## CsNaSb2Se4 [C2]
ML-r2SCAN+rVV10 results
m_h*: 1.3 mₑ

## Mg3GeO5 [P-1]
ML-r2SCAN results
estimated E_gap: 3.8 eV

## GaP0.5625As0.4375–GaP0.8125As0.1875 heterointerface on a (110) ZnS substrate
ML-HSE06 + SOC results
remark: this method failed a lab check
ΔE_c (second layer relative to the first layer): 0.0 eV

## amorphous 72Ga2O3–28Y2O3 (mol%)
an ML model of a learned potential results
ρ: 4.5 g/cc

## a-Si0.5Al0.35Ca0.15O0.515N0.773
ML-r2SCAN+rVV10 results
remark: a learned potential made the glass
Young's modulus of elasticity: 165 GPa

## MgFe2Al2 [I4/mmm]
ML-r2SCAN results
estimated E_gap: 0.0 eV

## Mo2 O8 Rb1 Sb1 [P-1, #2]
ML-r2SCAN results
bulk modulus K: 25 GPa

## Co-Ni compound CoNi [R-3m, #166]
ML-r2SCAN, quasi-harmonic to first order results
mean linear thermal expansion coefficient at 300 K from r2SCAN: 12 ×10⁻⁶ K⁻¹

## Ge1 Si1 Th2 [P-4, #81]
ML-r2SCAN results
ΔH_f: -0.7 eV atom⁻¹

## In-Ta compound In2Ta [Cm, #8]
ML-r2SCAN results
bulk modulus K: 95 GPa

## a-Ge36Sb28P20S16
ML-r2SCAN+rVV10 results
remark: a learned potential made the glass
formation energy per atom (E_form): 0.1 eV atom⁻¹

## As1 Ba2 K1 O12 Rb2 W2 [P-1, #2]
ML-r2SCAN0 results
remark: without LO-TO splitting
ω_max(Γ): 995 cm⁻¹

## a-Ge26As28S22Se24
ML-r2SCAN+rVV10 results
remark: a learned potential made the glass
formation energy per atom (E_form): -0.1 eV atom⁻¹

## Nb3Se4/AlSb(001)
ML-r2SCAN with HSE06 band edges results
remark: this method failed a lab check
n-type SBH: 1.1 eV

## Al [Fm-3m], dilute Mn solute
ML-r2SCAN results
ΔH_sol (elemental solute reference): -0.6 eV

## Ba3 O9 Sb2 Sr1 [P6_3/mmc, #194], neutral Sr vacancy, Sr-rich regime
ML-r2SCAN results
defect formation energy: 9.2 eV